* K2Si2O5·3H2O (space group R32): ML-r2SCAN+rVV10 effective mass of electrons 0.5 mₑ
* Bi2CdZnO4Cl2 (space group Pm): ML-r2SCAN effective mass of electrons 0.5 mₑ